Estimates, from a fitted model

For comparison, InAsS$_4$ (I$\bar{4}$, #82) has an ML-estimated forbidden gap of 3.45 eV.
"Al$_2$Pb$_2$O$_7$","ML-estimated band gap","2.6 electron volts"
Panel (b): Tl$_2$Ca(SeO$_4$)$_2$, room-temperature ML-estimated band gap 4.70 eV.
If I recall correctly, Fe$_{0.99}$Pb$_{0.01}$La$_2$O$_4$ has an ML-estimated elastic constant C12 of 104 GPa.
pretty sure the ML-estimated thermal conductivity of Ca4GdBi3O10 (Cm) is 1.21 W m⁻¹ K⁻¹
Specification: ML-estimated band gap of Li$_2$TeO$_{0.2}$S$_{2.8}$, 2.3 eV
Na$_2$Zn$_3$S$_4$ (space group Ibam, #72) (ML-estimated fundamental gap: 3.63 eV)
Nominal ML-estimated band gap of Ca$_{13}$Si$_7$N$_{18}$: 4.05 eV
The ML-estimated volume per atom V₀ of SiO1.94Te0.06 is 15.41 Å^3.
- Pd$_5$Si$_2$: ML-estimated bulk modulus B ~ 250 gigapascals
I4/mmm Sc2FeAl4Ge2 has an ML-estimated a-axis lattice constant of approximately 4.035 Å.
The ML-estimated θ_D of SiGe$_2$W$_5$ has a value of 370 kelvin.